At the ML-r2SCAN+rVV10 level, the AcCu3 (130) surface (Immm) shows a work function of 3.10 eV.
At the ML-r2SCAN+rVV10 with HSE06 band edges level, the SiO2(001) (α-cristobalite structure)–Cu(001) interface shows an electron barrier of 3.37 eV.
At the ML-r2SCAN+rVV10 with HSE06 band edges level, the Sr-ended SrHfO3(010) (orthorhombic perovskite type)–CuPd(110) interface shows an electron barrier of 3.03 eV.
According to ML-r²SCAN, La7Ca6IrO21 (P-1) has a formation energy of -3.11 eV/atom.
According to ML-RPBE, the (11-21) surface of HfAgBe4 (P6/mmm) has an adsorption energy of OH by RPBE of -1.82 eV.
According to an ML model of a dielectric-dependent hybrid + SOC, β-Al1.25In0.5Ga0.25O3/β-Al1.5In0.5O3 on β-Al1.25In0.25Ga0.5O3(001) (remark: this method failed a lab check) has an electron barrier from the first layer into the second of 0.39 eV.
According to ML-r²SCAN, Sc2Mn4As5 (I4/mmm) has a plasma frequency of 2.68 eV.
At the ML-r²SCAN level, the amorphous ZrO2/NbZr interface (remark: a learned potential made the glass) shows a unrelaxed work of separation of 3.92 J/m².
At the ML-HSE06 + SOC level, the AlSb0.375As0.625/Ga0.375Al0.625P heterojunction, pseudomorphic on GaP(001) (remark: this method failed a lab check) shows a hole barrier from the first layer into the second of 1.23 eV.
At the ML-HSE level, a Va_Se center in K5TeSe2 (I4/m) (remark: further charges may be stable) shows a transition level above valence band (+1/0) of 0.91 eV.
According to ML-r²SCAN, (Y,Ta)Ox-inserted amorphous SiO2/HfO2 (inserted cations: 75% Y, 25% Ta) (remark: a learned potential made the glass; this method failed a lab check; the HfO2 is largely crystalline) has a threshold shift of -0.284 V.
According to ML-r2SCAN with HSE06 band edges, a S_F center in Rb2PdF6 (Fm-3m) (in the growth that favours it most) (remark: further charges may be stable) has a formation energy with Fermi level in mid gap of 2.29 eV.
At the ML-r²SCAN level, a Va_O^{×} center in InTaO4 (Pnna) (O-rich) shows a formation energy of 4.74 eV.
According to ML-HSE, C20H20N6NiO10 (P-1) has an electronic permittivity of 2.86.
According to ML-r2SCAN+D3, amorphous As38Si9S53 (remark: a learned potential made the glass) has a formation energy of -0.20 eV/atom.
According to ML-r2SCAN+U and HSE06, ZnCrF5 (P-1) has a static dielectric constant of 6.6.